Surrogate-model predictions

According to estimated HSE06, substitutional Cd on the Sr sublattice next to substitutional Na on the Sr sublattice in tetragonal SrTiO3 (space group I4/mcm) has a neutral-state association energy of 0.04 eV. According to ML-predicted HSE06, Ag on Si's site next to F on Si's site in 4H-SiC (remark: shallow levels aren't counted) has a position of the +2/+1 level above the VBM of 0.48 eV. At the ML-predicted r2SCAN level, mobile interstitial Cr with charge +2 in Ga2O3 (β-phase) shows an energy barrier for diffusion (excluding formation) of 0.71 eV. According to ML-HSE06, the nearest-neighbour configuration of Cd substituting for Ga and a single Mn interstitial in wurtzite GaN (space group P63mc) has a binding energy (positive if they attract) (Cd_Ga(-1) + Mn_i(+1) → Cd_Ga–Mn_i(0)) of 0.95 eV. At the ML-estimated HSE06 level, the first-neighbour pair formed by I substituting for O and a single Si atom replacing Zn in InGaZnO4 (space group P2/m) (an ordered alloy) shows a binding energy (positive if they attract) (between neutral defects) of -0.83 eV. At the ML-predicted HSE06 hybrid DFT level, the complex formed by the vanadium interstitial and a Ba-on-Hf substitution in baddeleyite-type hafnium dioxide (remark: shallow levels aren't counted) shows a (1+/0) donor level above the valence band of 3.05 eV. According to ML-estimated HSE06, the Zn-on-Y substitution and N substituting for O on neighbouring sites in cubic Y2O3 (space group Ia-3) (remark: shallow levels aren't counted) has an energy of the +5/+4 transition above the valence band top of 0.12 eV. According to ML-predicted HSE06, the Ba_Al-Na_i complex in α-Al2O3 has a binding energy for Ba_Al(-1) + Na_i(+1) → Ba_Al–Na_i(0) of 0.73 eV. At the ML-r2SCAN level, substitutional Sc on the Ga sublattice diffusing with a Ga vacancy in the -3 charge state in GaSb (space group F-43m) (zinc-blende) shows an activation energy for migration of 1.89 eV. According to ML-estimated HSE06, the I_Se-P_W pair in bulk 2H-WSe2 has a binding energy of the complex formed via I_Se(+1) + P_W(-1) → I_Se–P_W(0) of 0.68 eV. According to ML-estimated HSE06, a complex of substitutional Al on the Si sublattice and Li substituting for Zr in zircon (ZrSiO4) (remark: shallow levels aren't counted) has a -2/-3 level, VBM-referenced of 2.03 eV. At the surrogate r2SCAN level, interstitial Be in the +2 charge state in diamond shows a rate-limiting migration barrier of 1.05 eV. According to ML-estimated HSE06, a complex of gallium at a silicon site and yttrium in place of one silicon atom in low quartz (SiO2) has a binding energy for Ga_Si(0) + Y_Si(+1) → Ga_Si–Y_Si(+1) of 1.43 eV. According to ML-predicted r2SCAN, Ta interstitial, q = +2 in GaAs (zinc-blende) has a migration energy of 1.84 eV. At the surrogate HSE06 level, the Li_Si-Zr_Si pair in silicon shows a binding energy (Fermi level at the valence band's top) of 1 eV. At the ML-estimated HSE06 level, the +3 state of Ga interstitial in rhombohedral LaAlO3 shows a rate-limiting migration barrier of 0.88 eV.